Estimated by a model fitted to DFT

Formula & Method & Remark & W_sep [J m-2] \\
\hline
W₂C(010) (Pbcn)/Nb₂AlC(0001) (P6₃/mmc) interface & ML-estimated r2SCAN+rVV10 & - & 5.51 \\
Co₂Si(101) (Pnma)/FePt(100) (P4/mmm) interface & ML-estimated r2SCAN+rVV10 & - & 4.81 \\
NbRh₃(110) (Pm-3m)/TbAs(100) (Fm-3m) interface & ML-estimated r2SCAN+rVV10 & - & 2.85 \\
Cs(110) (Im-3m)/Ca₂PI(10-14) (R-3m) interface & ML-estimated r2SCAN+rVV10 & this method failed a lab check: work of separation & 0.29 \\
Bi₂TeO₆(010) (Cmce)/Sr₄As₂O(001) (I4/mmm) interface & ML-estimated r2SCAN+rVV10 & - & 1.44 \\
RbCl(110) (Fm-3m)/AlAs(110) (F-43m) interface & ML-estimated r2SCAN+rVV10 & - & 0.34 \\
Ti(10-11) (P6₃/mmc)/Pd₄Se(110) (P-42₁c) interface & ML-estimated r2SCAN+rVV10 & - & 5.23 \\
aluminium diboride-type ScB₂(10−11)/Pt₃Sn(111) interface & ML-estimated r2SCAN+rVV10 & this method has passed no lab check, and failed one on pairs that react & 3.21 \\
Ta₂Si(211) (I4/mcm)/B₄C(010) (Cm) interface & ML-estimated r2SCAN+rVV10 & this method failed a lab check: work of separation & 4.76 \\
LaSb(100) (Fm-3m)/YbHg(100) (Pm-3m) interface & ML-estimated r2SCAN+rVV10 & - & 1.5 \\
Pm-3m LiTl(100) on P-6m2 WC(11-20) & ML-estimated r2SCAN+rVV10 & - & 2.48 \\
Zr₃AlN(001) (Cmcm)/Be(0001) (P6₃/mmc) interface & ML-estimated r2SCAN+rVV10 & - & 3.1 \\
F-43m CuI(110) on R-3m LaSb5O12(10-14) & ML-estimated r2SCAN+rVV10 & - & 0.67 \\
Th(111) (Fm-3m)/MgAu(111) (Pm-3m) interface & ML-estimated r2SCAN+rVV10 & - & 2.46 \\
ThN(100) (Fm-3m)/NbN(100) (Fm-3m) interface & ML-estimated r2SCAN+rVV10 & - & 2.02 \\
Pm-3n Nb3Te(110) on Imm2 Cu2GeTe3(010) & ML-estimated r2SCAN+rVV10 & - & 2.69 \\
Im-3m Fe(110) on Pm-3m BaSnO3(100) & ML-estimated r2SCAN+rVV10 & this method failed a lab check: work of separation & 1.91 \\
Sr-terminated orthorhombic perovskite-type SrSnO₃(010)/Re(0001) interface & ML-estimated r2SCAN+rVV10 & this method failed a lab check: a work of adhesion's change between two substrates & 1.05 \\
YB-terminated aluminium diboride-type YB₂(11−21)/V(110) interface & ML-estimated r2SCAN+rVV10 & this method has passed no lab check, and failed one on pairs that react & 4.31 \\
C2/m AlNbO4(001) on R-3m LiRhO2(10-14) & ML-estimated r2SCAN+rVV10 & - & 1.59 \\
Sr(10-11) (P6₃/mmc)/Pd(111) (Fm-3m) interface & ML-estimated r2SCAN+rVV10 & - & 2.91 \\
CoPt(001) (P4/mmm)/PdTe(10-10) (P6₃/mmc) interface & ML-estimated r2SCAN+rVV10 & - & 2.43 \\
Sr₂Nb₂O₇(010) (Cmc2₁)/CuInS₂(110) (I-42d) interface & ML-estimated r2SCAN+rVV10 & - & 0.84 \\
CuSe₂(101) (Pnnm)/LaGa₂(10-12) (P6/mmm) interface & ML-estimated r2SCAN+rVV10 & - & 2.5 \\